Approximate values: calculated results with some random noise added.

Density functional theory with approximate DFT-r2SCAN puts the solute–vacancy binding energy Eb (Eb > 0 for attraction) for the magnesium–vacancy pair moving on the platinum sublattice in fcc Pt (Fm-3m) at 0.0 eV.
For Pt migration by the vacancy mechanism in Ir (Fm-3m, fcc, on Ir's site, paired with a vacancy of Ir), we find the approximate DFT-r2SCAN solute–vacancy binding energy Eb (Eb > 0 for attraction) to be about 0.19 eV.
If approximate DFT-r2SCAN is used for the copper–vacancy pair moving on the nickel sublattice in fcc Ni (Fm-3m), the resulting solute–vacancy binding energy Eb (Eb > 0 for attraction) is 0.04 eV.
Note that the approximate DFT-r2SCAN solute–vacancy binding energy Eb (Eb > 0 for attraction) for Co migration by the vacancy mechanism in Ta (Im-3m, bcc, on Ta's site, paired with a vacancy of Ta) is about 0.31 eV.
Within approximate DFT-r2SCAN, the solute–vacancy binding energy Eb (Eb > 0 for attraction) for the gold–vacancy pair moving on the aluminum sublattice in fcc Al (Fm-3m) comes to about 0.18 eV.
Property: solute–vacancy binding energy Eb (Eb > 0 for attraction); system: the silicon–vacancy pair moving on the copper sublattice in fcc Cu (Fm-3m); approximate DFT-r2SCAN value: about 0.13 eV.
The table lists the approximate DFT-r2SCAN solute–vacancy binding energy Eb (Eb > 0 for attraction) for the palladium–vacancy pair moving on the gold sublattice in fcc Au (Fm-3m) as -0.07 eV.
[approximate DFT-r2SCAN] The solute–vacancy binding energy Eb (Eb > 0 for attraction) for the rhenium–vacancy pair moving on the niobium sublattice in bcc Nb (Im-3m) is 0.2 eV.
Turning to the manganese–vacancy pair moving on the copper sublattice in fcc Cu (Fm-3m), the approximate DFT-r2SCAN solute–vacancy binding energy Eb (Eb > 0 for attraction) amounts to about 0.07 eV.
For the tantalum–vacancy pair moving on the niobium sublattice in bcc Nb (Im-3m), approximate DFT-r2SCAN gives the solute–vacancy binding energy Eb (Eb > 0 for attraction) as about -0.06 eV.
For the platinum–vacancy pair moving on the silver sublattice in fcc Ag (Fm-3m), the solute–vacancy binding energy Eb (Eb > 0 for attraction) expected from approximate DFT-r2SCAN is about 0.06 eV.
Note that the approximate DFT-r2SCAN solute–vacancy binding energy Eb (Eb > 0 for attraction) for Cu migration by the vacancy mechanism in Au (Fm-3m, fcc, on Au's site, paired with a vacancy of Au) is about -0.04 eV.
[approximate DFT-r2SCAN] The solute–vacancy binding energy Eb (Eb > 0 for attraction) for the gold–vacancy pair moving on the titanium sublattice in hcp Ti (P6₃/mmc) is about 0.2 eV.
Turning to the silver–vacancy pair moving on the niobium sublattice in bcc Nb (Im-3m), the approximate DFT-r2SCAN solute–vacancy binding energy Eb (Eb > 0 for attraction) amounts to about 0.3 eV.
What does approximate DFT-r2SCAN give for the solute–vacancy binding energy Eb (Eb > 0 for attraction) of the ruthenium–vacancy pair moving on the molybdenum sublattice in bcc Mo (Im-3m)? about 0.4 eV.
